Formula	Symmetry	Functional	ρ × λ (best axis) [×10⁻¹⁶ Ω m²]
Sr$_2$AuAl$_7$	P4mm	ML-DFT (r2SCAN)	18.0
Mo$_3$NbV$_8$	P3m1	ML-DFT (r2SCAN)	14.7
LiBeZn$_{11}$	C2/m	ML-DFT (r2SCAN)	11.3
Sc$_2$FePd$_3$Ge$_3$	Amm2	ML-DFT (r2SCAN)	17.4